C20H20N10PdO2S4 in P-1 by ML-r²SCAN+rVV10 → electron band mass 8.2 m₀
AlSb15O24 in Pm by ML-r²SCAN, without spin-orbit coupling, over all directions → electron band mass 1.40 m₀
HgSnAg4GeTe3Se4 in P42/m by ML-r2SCAN → electron band mass 0.242 m₀
Cd2HgZnF8 in P-1 by ML-r2SCAN → electron band mass 0.46 m₀